Machine-learning estimates, not calculations

Within estimated r2SCAN+rVV10, Na (110)/W5Si3-type Mo5Si3 (101) (remark: this method has passed no lab check, and failed one on pairs that react) is found to have an ideal work of separation (W_sep) of 1.52 J m-2.
I-42m Zr3GeO8(001) on P2/c InTaO4(010) was studied in estimated r2SCAN+rVV10, where its separation work equals 2.39 J m-2.
Within estimated r2SCAN+rVV10, MgPd (100) (Pm-3m) grown on TmTl (111) (Pm-3m) is found to have a separation work of 2.75 J m-2.
W (110)/zircon-type ZrSiO4 (101) was studied in estimated r2SCAN+rVV10 (remark: this method failed a lab check: a work of adhesion's change between two substrates), where its ideal work of separation (W_sep) equals 1.66 J m-2.
PtCoO2 (0001) (R-3m) grown on BeSiN2 (100) (Pna21) was studied in estimated r2SCAN+rVV10 (remark: this method failed a lab check: work of separation), where its separation work equals 4.74 J m-2.
NbSb2 (10-1) (C2/m) grown on Zr2N2S (0001) (P63/mmc) was studied in estimated r2SCAN+rVV10 (remark: this method failed a lab check: work of separation), where its separation work equals 0.56 J m-2.
SrMg (110) (Pm-3m) grown on TaB2 (10-11) (P6/mmm) was studied in estimated r2SCAN+rVV10, where its separation work equals 1.9 J m-2.
Within estimated r2SCAN+rVV10, HoTl (111) (Pm-3m) grown on Mg (10-10) (P63/mmc) is found to have a separation work of 1.57 J m-2.
Within estimated r2SCAN+rVV10, LaSn3 (110) (Pm-3m) grown on ScPd3 (111) (Pm-3m) is found to have a separation work of 2.39 J m-2.
Within estimated r2SCAN+rVV10, Ti(0001) on Ni2Si(210) (Co2Si structure) (remark: this method has passed no lab check, and failed one on pairs that react) is found to have an ideal work of separation (W_sep) of 4.65 J m-2.
WC (10-11) (P-6m2) grown on Pd2Si (11-21) (P-62m) was studied in estimated r2SCAN+rVV10, where its separation work equals 3.35 J m-2.
Nb5B6 (010) (Cmmm) grown on Pd4S (001) (P-421c) was studied in estimated r2SCAN+rVV10, where its separation work equals 5.01 J m-2.
Co2AlSi2 (11-20) (P-3m1) grown on KO (110) (Cmce) was studied in estimated r2SCAN+rVV10 (remark: this method failed a lab check: work of separation), where its separation work equals 1.17 J m-2.
Within estimated r2SCAN+rVV10, P4/nmm Bi2OS2(001) on P63mc GaN(11-20) is found to have a separation work of 0.61 J m-2.
Pd2Ge (10-10) (P-62m) grown on Nd2O3 (0001) (P-3m1) was studied in estimated r2SCAN+rVV10 (remark: this method failed a lab check: work of separation), where its separation work equals 1.2 J m-2.
Within estimated r2SCAN+rVV10, Co2MnSi (111) (Fm-3m) grown on NaTmS2 (0001) (R-3m) (remark: this method failed a lab check: work of separation) is found to have a separation work of 1.36 J m-2.